# Learned estimates of DFT results (not first-principles results)

Calculations on largely disordered Zn3Pt on amorphous Al2O3 with 7 O/nm² between them with ML-r²SCAN (remark: a learned potential made the glass) yield an unrelaxed W_sep of 3.15 J m⁻².